Compound & Space group & Theory & −Re(ε)/Im(ε) at a wavelength of 633 nm \\
\hline
Sr$_2$Ca$_3$LaAl$_4$ intermetallic & P4/mmm, tetragonal & ML-r²SCAN & 0.44 \\
Pd$_7$Sn intermetallic & P$\bar{6}$m2, hexagonal & ML-r2SCAN+rVV10 & 0.54 \\